Surrogate-model predictions

According to estimated HSE06, the (C(O)–Mo(Si)) defect complex in zircon-type HfSiO4 (remark: shallow levels aren't counted) has a (-/0) level's depth below the conduction band minimum of 2.43 eV.
At the ML-predicted HSE06 level, Y on Hf's site next to interstitial N in monoclinic HfO2 (P21/c) (remark: shallow levels aren't counted) shows a (4-/2-) level's depth below the conduction band minimum of 1.78 eV.
At the ML-HSE06 level, the (S(O)–Te(O)) defect complex in α-quartz GeO2 (P3121) (remark: shallow levels aren't counted) shows a (2+/3+) level's depth below the conduction band minimum of 4.93 eV.
At the surrogate HSE06 level, the (Ag(Zr)–In(Zr)) defect complex in baddeleyite (ZrO2) (remark: shallow levels aren't counted) shows a (0/+) level's depth below the conduction band minimum of 4.8 eV.
At the ML-estimated HSE06 level, the (F(O)–Zn(Si)) defect complex in alpha-quartz SiO2 (P3221) (remark: shallow levels aren't counted) shows a (0/+) level's depth below the conduction band minimum of 7.16 eV.
At the estimated HSE06 level, the (Hf(Be)–V(O)) defect complex in wurtzite BeO (P63mc) (remark: shallow levels aren't counted) shows a (-/0) level's depth below the conduction band minimum of 2.44 eV.
According to ML-predicted HSE06, the (Hf(In)–Cl(i)) defect complex in cubic InP (F-43m) (remark: shallow levels aren't counted) has a (0/2+) level's depth below the conduction band minimum of 0.82 eV.
According to ML-HSE06, the (Ca(Al)–Fe(Al)) defect complex in alpha-Al2O3 (R-3c) (remark: shallow levels aren't counted) has a (3-/2-) level's depth below the conduction band minimum of 0.22 eV.
At the ML-predicted HSE06 level, the (Na(Sn)–H(i)) defect complex in rutile SnO2 (remark: shallow levels aren't counted) shows a (+/2+) level's depth below the conduction band minimum of 2.77 eV.
According to estimated HSE06, K on Al's site next to Sr on Al's site in wurtzite AlN (P63mc) (remark: shallow levels aren't counted) has a (3-/2-) level's depth below the conduction band minimum of 2.95 eV.
According to estimated HSE06, the (Ag(Ge)–As(Si)) defect complex in zinc-blende SiGe (F-43m) (alloy with ordered site occupancy) (remark: shallow levels aren't counted) has a (-/0) level's depth below the conduction band minimum of 0.51 eV.
At the ML-estimated HSE06 level, the (As(Si)–Mn(i)) defect complex in diamond cubic Si (remark: shallow levels aren't counted) shows a (+/2+) level's depth below the conduction band minimum of 0.56 eV.